Estimates from a network trained on simulations for known or invented materials:

single-layer ZrSe2 in contact with Ti(0001) was studied in ML-r2SCAN+rVV10, where its work of separation without relaxation equals 2.65 J m-2. Within ML-r2SCAN+rVV10, single-layer GeSe in contact with Co(0001) is found to have a work of separation without relaxation of 2.50 J m-2.